Estimates for ideal, clean interfaces

| Compound | Functional | Work of separation per unit area [J m⁻²] |
|---|---|---|
| Pm-3m ZrRu(110) on P63/mmc Ti(10-10) | ML-estimated r2SCAN+rVV10 | 4.18 |
| FeNi(001) (P4/mmm)/Ni3Si(110) (Pm-3m) interface | ML-estimated r2SCAN+rVV10 | 4.91 |
| SnSe(100) (Pnma)/La2O2Te(101) (I4/mmm) interface | ML-estimated r2SCAN+rVV10 | 0.61 |
| AlInAs2(100) (P-4m2) [zincblende (110)]/Ba2NF(10-14) (R-3m) interface | ML-estimated r2SCAN+rVV10 | 0.87 |